| Crystal | Symmetry | System | Functional | Ionization energy [eV] |
|---|---|---|---|---|
| (001)-oriented C32H28N4NiO8 surface | P-1 | from the bulk band edges | ML-HSE06 | 5.79 |
| (10-11)-oriented Ca5Ge2Po2 surface | P-6m2 | from the bulk band edges | ML-HSE06 | 3.42 |